Rough figures, taken from calculations and perturbed at random

{"compound": "low quartz (silicon dioxide)", "system": "(Hᵢ–C_O) defect complex", "method": "approximate HSE06", "association energy for C_O[1-] + Hᵢ[1+] ⇌ (C_O-Hᵢ)[0] (positive if bound) [eV]": 4.51}
{"compound": "cubic indium sesquioxide", "system": "(Sn_In–Hf_In) defect complex", "method": "approximate HSE06", "association energy for neutral defects (positive if bound) [eV]": -0.48}
{"compound": "HZO", "space_group": "Pc, #7", "system": "(v_O–W_Hf) defect complex, compositionally ordered alloy", "method": "approximate HSE06", "association energy for neutral defects (positive if bound) [eV]": 0.35}
{"compound": "β-silicon nitride", "system": "(Mg_Si–Hf_Si) defect complex", "method": "approximate HSE06", "association energy for Hf_Si[0] + Mg_Si[2-] ⇌ (Hf_Si-Mg_Si)[2-] (positive if bound) [eV]": -0.02}
{"compound": "baddeleyite-type hafnium dioxide", "system": "N_O center", "method": "approximate HSE06", "trap level E_t − E_v (4+/2+) [eV]": 1.41}
{"compound": "4H-silicon carbide", "system": "(P_C–Mg_Si) defect complex", "method": "approximate HSE06", "association energy for Mg_Si[0] + P_C[1+] ⇌ (Mg_Si-P_C)[1+] (positive if bound) [eV]": 0.52}
{"compound": "InGaZnO4", "space_group": "P2/m", "system": "O vacancy, an ordered alloy", "method": "approximate HSE06", "trap level E_t − E_v (2+/0) [eV]": 2.12}
{"compound": "cubic yttrium(III) oxide", "space_group": "Ia3̄, #206", "system": "(Hf_Y–Ge_Y) defect complex", "method": "approximate HSE06", "trap level E_t − E_v (1-/2-) [eV]": 4.9}